ML-r²SCAN+rVV10 gives the ZnThI6 homobilayer (remark: this method failed a lab check) an energy per unit area required to separate the layers of 0.22 J/m².

ML-r²SCAN+rVV10 gives bilayer Li2CrSe4 (remark: this method failed a lab check) an energy per unit area required to separate the layers of 0.30 J/m².

ML-r²SCAN+rVV10 gives bilayer Nb2AsS2 (remark: this method failed a lab check) an energy per unit area required to separate the layers of 0.39 J/m².

ML-r²SCAN+rVV10 gives the YPS4 homobilayer (remark: this method failed a lab check) an energy per unit area required to separate the layers of 0.22 J/m².

ML-r²SCAN+rVV10 gives bilayer TaNiTe2 (remark: this method failed a lab check) an energy per unit area required to separate the layers of 0.37 J/m².

ML-r²SCAN+rVV10 gives the Hf5P2Te4 homobilayer (remark: this method failed a lab check) an energy per unit area required to separate the layers of 0.38 J/m².

ML-r²SCAN+rVV10 gives the ZnBr2 homobilayer (remark: this method failed a lab check) an energy per unit area required to separate the layers of 0.19 J/m².

ML-r²SCAN+rVV10 predicts that the AgTe homobilayer (remark: this method failed a lab check) has an energy per unit area required to separate the layers of 0.37 J/m².

ML-r²SCAN+rVV10 gives the Sr2CuO2Br2 homobilayer (remark: this method failed a lab check) an energy per unit area required to separate the layers of 0.30 J/m².

ML-r²SCAN+rVV10 gives the AgAlP2Se6 homobilayer (remark: this method failed a lab check) an energy per unit area required to separate the layers of 0.26 J/m².

ML-r²SCAN+rVV10 gives the TiSe2 homobilayer (remark: this method failed a lab check) an energy per unit area required to separate the layers of 0.33 J/m².

ML-r²SCAN+rVV10 predicts that the MgCl2 homobilayer (remark: this method failed a lab check) has an energy per unit area required to separate the layers of 0.17 J/m².